Surrogate-model predictions

Q: What does ML-r2SCAN+rVV10 give for the litharge-type lead(II) oxide (001)–titanium aluminide (101) interface (remark: this method failed a lab check: a work of adhesion's change between two substrates)?
A: The work of separation is 0.59 J/m^2.

Q: What does ML-r2SCAN+rVV10 give for lead telluride (100) with a Ta5B6 (010) overlayer (remark: this method failed a lab check: work of separation)?
A: The work of separation is 1.42 J/m^2.

Q: What does ML-r2SCAN+rVV10 give for BiGaO3 (100) with a ferroelectric orthorhombic hafnium oxide (100) overlayer?
A: The work of separation is 2.06 J/m^2.

Task: estimate the ML-r2SCAN+rVV10 result for Cu3Al (100) with a thulium (0001) overlayer.
Answer: work of separation 3.25 J/m^2

Task: estimate the ML-r2SCAN+rVV10 result for CuPd(110) on Si3N4(0001) (α-silicon nitride structure) (remark: this method failed its lab check).
Answer: work of separation 1.71 J/m^2

Task: estimate the ML-r2SCAN+rVV10 result for pentavanadium trisilicide (101) with a PtSn2 (111) overlayer.
Answer: work of separation 2.36 J/m^2

Q: What does ML-r2SCAN+rVV10 give for F-43m ScNiBi(110) on R-3c LaAlO3(11-20)?
A: The work of separation is 1.14 J/m^2.

Q: What does ML-r2SCAN+rVV10 give for copper (100) with a hafnium monosilicide (110) overlayer?
A: The work of separation is 2.98 J/m^2.